Machine-learning estimates for materials that may not exist (not calculations)

Cu1 S2 Sc1 Se1 Sn1 (Cmcm) by ML-r²SCAN -> conduction-band effective mass 0.69 m_0
Cu1 Pb1 Se3 Y1 (Cmcm) by ML-r²SCAN -> conduction-band effective mass 0.54 m_0
Ag1 F6 P1 Se3 (C2/m) by ML-r2SCAN+rVV10 -> conduction-band effective mass 1.94 m_0
Bi2Te2O (R-3m) by ML-HSE06 with spin–orbit coupling -> conduction-band effective mass 0.142 m_0
Cl10 Hf3 I10 Ti2 (Cmmm) by ML-r2SCAN+rVV10 -> conduction-band effective mass 5.9 m_0
C11H20Se2O4 (P-1) by ML-r2SCAN+rVV10 -> conduction-band effective mass 6.0 m_0
Ca1 Ni1 O6 Ta1 Y1 (P-1) by ML-r2SCAN+U -> conduction-band effective mass 6.3 m_0
Cd3 Na1 O4 Rb1 (Cm) by ML-r²SCAN -> conduction-band effective mass 0.251 m_0
C14H12O8SZn (P2/c) by ML-r2SCAN+rVV10 -> conduction-band effective mass 5.7 m_0
Ca2 F2 S1 (P-3m1) by ML-r2SCAN+rVV10 -> conduction-band effective mass 0.71 m_0
Al1 Mo1 O3 (P2_1/m) by ML-r2SCAN+U -> conduction-band effective mass 1.09 m_0
Na6 O6 Os1 (R-3) by ML-r²SCAN -> conduction-band effective mass 10.4 m_0